Machine-learning estimates for known or invented materials (not calculations):

[ML-DFT (r2SCAN)] LaMnFeO6 (P-31c): magnetic moment = 0.013 Bohr magnetons per atom
[ML-DFT (r2SCAN)] BaPd6As2 (P4/mmm, no. 123): elastic stiffness C33 = 108 GPa
[ML-r2SCAN+rVV10] La3Sb2Te (P-3m1, no. 164): interband imaginary permittivity ε″ at 5 eV = 9.1
[ML-r2SCAN+rVV10] Ru8RhSe15 (P1, no. 1): mean atomic volume = 17.9 Å^3/atom